We used a machine-learned model to estimate what the named method would give for every value below; these are not calculations or measurements. Some random noise has been added.

The predicted relaxed work of separation (cost per unit area of detaching the film, with the impurity on the more favourable face) for the Mg(0001)/B-ended aluminium diboride-type MgB2(0001) interface after the addition of Mn at 3/4 monolayer coverage (remark: this method has passed no lab check, and failed one on pairs that react), using estimated r2SCAN+rVV10, is 2.87 J/m2.
For the Cd(0001)/SnO(001) (litharge structure) boundary decorated with S at an areal density of 6.1 nm^-2 (remark: not checked against measurements), the estimated r2SCAN relaxed work of separation (impurity left on the energetically preferred surface) is about 0.1 J/m2.
The table lists the estimated r2SCAN relaxed interfacial work of separation for Ir(111) deposited over a sheet density of 1.1e15 S atoms per cm² on Ti-ended Ti5Si3(10-11) (Mn5Si3 structure) (remark: not checked against measurements) as 1.0 J/m2.
The estimated r2SCAN+rVV10 functional places the relaxed separation work for the Sn(100)/Si3N4(0001) (β-silicon nitride structure) junction incorporating 1.1e15 atoms/cm² of S (remark: this method failed its lab check) at about 0.9 J/m².
This section concerns a film of TiN(001) on Y2O3(110) (bixbyite structure) with Mg at an areal density of 12.6 nm^-2 at the interface (remark: not checked against measurements), whose work of separation after relaxation in estimated r2SCAN is 0.9 J/m².
The estimated r2SCAN result for the interfacial work of separation (both surfaces relaxed, impurity retained by the one that binds it more strongly) of Tl(0001) on Al-ended AlB2(0001) (aluminium diboride structure) with a sheet density of 1.1e15 Mn atoms per cm² trapped beneath the film (remark: not checked against measurements) is 1.9 J/m².
At the estimated r2SCAN level, the relaxed adhesion energy (work per area to split the interface, minimized over which surface keeps the impurity) for RuAl(110) on NiGe(011) (MnP structure) with 1/3 ML of B trapped beneath the film (remark: not checked against measurements) is 2.63 J/m2.
Turning to an overlayer of NiAl(110) on FeB-type TiB(101) with F at a dose of 1.0e15 cm^-2 at the buried interface (remark: this method has passed no lab check, and failed one on pairs that react), the estimated r2SCAN+rVV10 work of separation after relaxation amounts to 1.1 J/m².
With estimated r2SCAN+rVV10, the relaxed film-substrate work of separation for an overlayer of Bi(0001) on WO3(-101) (monoclinic tungsten trioxide structure) with 9.7 C atoms per square nanometre at the buried interface (remark: this method failed a lab check: a work of adhesion's change between two substrates) is about 0.66 J/m2.
Method: estimated r2SCAN+rVV10; property: relaxed work of separation (impurity left on the energetically preferred surface); structure: TiAl(101) on Hf-ended SrHfO3(101) (orthorhombic perovskite structure) with 6.8e14 atoms/cm² of Mn trapped beneath the film (remark: this method failed a lab check: a work of adhesion's change between two substrates); value: about 2.2 J/m².
Evaluating the relaxed separation work for the Tl(0001)/PtCoO2(11-20) (delafossite structure) stack with 6.9 atoms/nm² of Mn between the layers (remark: this method has passed no lab check, and failed one on pairs that react) with estimated r2SCAN+rVV10 gives 1.9 J/m2.
Estimated r2SCAN | the Sb(0001)/Re-ended ReB2(0001) (rhenium diboride structure) junction incorporating 0.57 ML of N (remark: not checked against measurements) | relaxed interfacial work of separation | 1.1 J/m²
Property: relaxed separation work (lower of the values for leaving the impurity on the film or on the substrate); system: Cu(111) bonded to TaSi2(0001) (C40 structure) with C at 3.8 atoms per nm² in between (remark: not checked against measurements); estimated r2SCAN value: about 2.5 J/m2.
